# Values estimated by a neural network for possibly hypothetical materials (not simulated directly)

Formula; Space group; Method; ε2^inter(0.5 eV)
AuLa₈Rh₄; R3̄m; ML-r²SCAN; 60
Gd₄Mg; P4̄2₁c; ML-r²SCAN; 54